Machine-learning estimates (not first-principles results):

| crystal | space group | method | remark | result |
|---|---|---|---|---|
| Ir2Ti3W | Cmmm | ML-r²SCAN | - | resistivity times mean free path along best axis 16.4 ×10⁻¹⁶ Ω m² |
| AlCa2Ru2 | Immm | ML-r²SCAN | - | width of hyperbolic range 0.360 eV |
| Ba3MgTe4 | Cmmm | ML-r2SCAN shifted to the HSE06 gap+SOC | - | onset of direct absorption at 10 per μm 2.85 eV |
| HoRu3B2 | P6/mmm | ML-r²SCAN | 4f moments left out | spin polarisation at Fermi level -17 % |
| HfTi3Se6 | R-3 | ML-r²SCAN | - | lowest plasma frequency 0.99 eV |
| Cu2H9C7N6 | P-1 | ML-r2SCAN+rVV10 | - | hole density of states mass 8.5 m_e |
| Ag4BaKPuTe5 | C2/m | ML-HSE06 | - | estimated least direct gap 1.20 eV |
| R-3m Sb(0001) on Pnma TiSi(110), fit 2 | - | ML-r2SCAN+rVV10 | - | shortest distance across 2.64 Å |